Estimated by a model fitted to DFT

Ni<sub>3</sub>N(11-21) [P6<sub>3</sub>22] on top of TeO<sub>2</sub>(100) [P4<sub>1</sub>2<sub>1</sub>2] was studied in estimated r2SCAN+rVV10 (remark: this method failed a lab check: work of separation), where its work of separation (WoS) equals 1.1 J m⁻².
Within estimated r2SCAN+rVV10, Fe<sub>3</sub>C(010) [Pnma] on top of BaI<sub>2</sub>(001) [Pnma] (remark: this method failed a lab check: work of separation) is found to have a work of separation (WoS) of 0.6 J m⁻².
Hf<sub>3</sub>Ge<sub>2</sub>(110) [P4/mbm] on top of GdAlO<sub>3</sub>(100) [Pnma] was studied in estimated r2SCAN+rVV10 (remark: this method failed a lab check: work of separation), where its work of separation (WoS) equals 2.7 J m⁻².
Within estimated r2SCAN+rVV10, VB(010) [Cmcm] on top of Ti<sub>3</sub>InN(111) [Pm-3m] is found to have a work of separation (WoS) of 4.4 J m⁻².
Within estimated r2SCAN+rVV10, BaAg<sub>2</sub>(011) [Imma] on top of SnO<sub>2</sub>(110) [P4<sub>2</sub>/mnm] (remark: this method failed a lab check: work of separation) is found to have a work of separation (WoS) of 1.6 J m⁻².
Within estimated r2SCAN+rVV10, P42/nmc ZrO2(101) on P-3m1 Ge2Sb2Te5(0001) is found to have a work of separation (WoS) of 0.4 J m⁻².
VIr<sub>3</sub>(111) [Pm-3m] on top of LuPd(110) [Pm-3m] was studied in estimated r2SCAN+rVV10, where its work of separation (WoS) equals 4.1 J m⁻².
Within estimated r2SCAN+rVV10, Sr<sub>2</sub>Nb<sub>5</sub>O<sub>9</sub>(001) [P4/mmm] on top of AgCuS(100) [Cmcm] (remark: this method failed a lab check: work of separation) is found to have a work of separation (WoS) of 1.2 J m⁻².
Nb<sub>5</sub>Se<sub>4</sub>(110) [I4/m] on top of Ti<sub>5</sub>Se<sub>4</sub>(110) [I4/m] was studied in estimated r2SCAN+rVV10, where its work of separation (WoS) equals 1.7 J m⁻².
Ti<sub>5</sub>Al<sub>2</sub>C<sub>3</sub>(0001) [R-3m] on top of AuZn(110) [Pm-3m] was studied in estimated r2SCAN+rVV10, where its work of separation (WoS) equals 3.8 J m⁻².
LuRh<sub>2</sub>(111) [Fd-3m] on top of MoP<sub>2</sub>(010) [Cmc2<sub>1</sub>] was studied in estimated r2SCAN+rVV10, where its work of separation (WoS) equals 3.5 J m⁻².
Within estimated r2SCAN+rVV10, Ti<sub>3</sub>Al(10-10) [P6<sub>3</sub>/mmc] on top of TbHg(110) [Pm-3m] is found to have a work of separation (WoS) of 2.9 J m⁻².